Approximate values: calculated results with some random noise added.

Density functional theory with approximate r²SCAN+rVV10 with HSE06 band edges puts the electron barrier from the lower sheet into the upper for MoS2 on Mo0.75W0.25Se2 at -0.4 eV.
The value we adopt for the approximate r²SCAN+rVV10 with HSE06 band edges electron barrier from the lower sheet into the upper of Mo0.25W0.75Se2 on MoSeS is about 0.5 eV.
For reference, the approximate r²SCAN+rVV10 with HSE06 band edges electron barrier from the lower sheet into the upper for the MgPSe3/WSi2N4 vdW heterojunction is 0.0 eV.
Approximate r²SCAN+rVV10 with HSE06 band edges puts the electron barrier from the lower sheet into the upper for the CdPSe3/PtSe2 vdW heterojunction at about 0.60 eV.
What does approximate r²SCAN+rVV10 with HSE06 band edges give for the electron barrier from the lower sheet into the upper of SnS on ZrNI? 1.71 eV.
When the MoxW1−xTe2 (x = 0.5)/PtSeTe vdW heterojunction is treated with approximate r²SCAN+rVV10 with HSE06 band edges, the electron barrier from the lower sheet into the upper is 0.19 eV.
The entry for the PtSTe/PtTe2 vdW heterojunction records the approximate r²SCAN+rVV10 with HSE06 band edges electron barrier from the lower sheet into the upper as about 0.10 eV.
With the approximate r²SCAN+rVV10 with HSE06 band edges functional, the electron barrier from the lower sheet into the upper for WSe2 on CdI2 works out to -0.1 eV.
The approximate r²SCAN+rVV10 with HSE06 band edges number for the electron barrier from the lower sheet into the upper of the WTe2/MoxW1−xSe2 (x = 0.25) vdW heterojunction is -0.51 eV.
At the approximate r²SCAN+rVV10 with HSE06 band edges level, the electron barrier from the lower sheet into the upper for the HfSe2/WTeS vdW heterojunction is about -0.1 eV.
For the electron barrier from the lower sheet into the upper of MgAl2S4 on ZrSe3, approximate r²SCAN+rVV10 with HSE06 band edges yields about 1.52 eV.
The approximate r²SCAN+rVV10 with HSE06 band edges result for the electron barrier from the lower sheet into the upper of the PbO/YOBr vdW heterojunction is about 0.4 eV.
According to approximate r²SCAN+rVV10 with HSE06 band edges, the electron barrier from the lower sheet into the upper for the CH/GaGeTe vdW heterojunction equals about 3.0 eV.
Question: For the Bi2Se3/InSe vdW heterojunction, what is the electron barrier from the lower sheet into the upper in approximate r²SCAN+rVV10 with HSE06 band edges? Answer: about -1.25 eV.
When the HfS2/MoSTe vdW heterojunction (remark: unreliable, as it has next to no gap) is treated with approximate r²SCAN+rVV10 with HSE06 band edges, the electron barrier from the lower sheet into the upper is -0.86 eV.
Note on MoSe2 on GeBi2Te4: electron barrier from the lower sheet into the upper with approximate r²SCAN+rVV10 with HSE06 band edges is about 0.27 eV.
The approximate r²SCAN+rVV10 with HSE06 band edges prediction for the electron barrier from the lower sheet into the upper of the PtSe2/BiClTe vdW heterojunction is 0.1 eV.
